Machine-learning estimates, not calculations

* beta-Si3N4, complex of a Mg_Si substitution and P at a N site: ML-predicted HSE06 pair binding energy for a Fermi level at mid-gap -0.2 eV
* Ge-I, complex of titanium at a germanium site and a carbon interstitial: surrogate HSE06 equilibrium binding energy at the conduction band's bottom 0.62 eV
* zinc-blende GaAs (F-43m), first-neighbour pair formed by S substituting for As and the Ag-on-Ga substitution: surrogate HSE06 binding energy of the pair in charge state -1 1.04 eV
* polar orthorhombic HfO2, first-neighbour pair formed by Sn occupying one Hf site and Sc on the Hf sublattice: surrogate HSE06 defect-pair binding energy for Sc_Hf(+1) + Sn_Hf(0) → Sc_Hf–Sn_Hf(+1) 0.12 eV
* zinc-blende CdTe (F-43m), Ga on the Te site next to an extra, interstitial O atom: surrogate HSE06 binding energy, neutral complex from neutral partners 0.56 eV
* α-Al2O3, Te at an O site next to Y on the Al site: estimated HSE06 binding energy of the +3 complex 1.01 eV
* 2H-WS2, one C atom in place of a host W atom directly beside an interstitial Na atom: estimated HSE06 binding energy in the neutral charge state 1.93 eV
* CuAu-I ordered InGaAs2 (P-4m2), nearest-neighbor pair of a F_i interstitial and Cl substituting for As, an ordered alloy: ML-estimated HSE06 binding energy (positive if they attract) (Cl_As(+2) + F_i(-1) → Cl_As–F_i(+1)) 1.06 eV
* 4H-SiC, chlorine atom occupying a carbon site paired with a Sr_C substitution: ML-HSE06 binding energy (positive if they attract) (Cl_C(+2) + Sr_C(-2) → Cl_C–Sr_C(0)) 2.04 eV
* h-boron nitride, B-site W adjacent to vanadium at an interstitial site: ML-HSE06 pairing energy ((W_{B}-vanadium_{i}) (q = +2) from W_{B} (q = +1) + vanadium_{i} (q = +1), positive means attraction) 0.3 eV
* wurtzite ZnO, Ca on Zn's site next to interstitial F: ML-estimated HSE06 binding energy with the Fermi level at the conduction band's bottom 0.57 eV
* wurtzite AlN (P63mc), Cl at an interstitial site as a nearest neighbour of the Ga_Al substitutional defect: estimated HSE06 pair binding energy for a Fermi level at the valence band's top 0.12 eV
* HfZrO4 (Pc), Ge on Hf's site next to Y on Hf's site, an ordered alloy: surrogate HSE06 neutral binding energy 0.44 eV
* beta-Ga2O3, substitutional Ta on the Ga site adjacent to a single Al atom replacing Ga: ML-HSE06 binding energy with pair and constituents neutral 0.02 eV
* rhombohedral LaAlO3 (R-3c), boron at a lanthanum site paired with beryllium replacing an aluminum atom: surrogate HSE06 energy gain upon B_La(+1) + Be_Al(0) → B_La–Be_Al(+1) 0.91 eV
* B1 MgO, Li_i-O_i pair: ML-predicted HSE06 binding energy in the neutral charge state 2.33 eV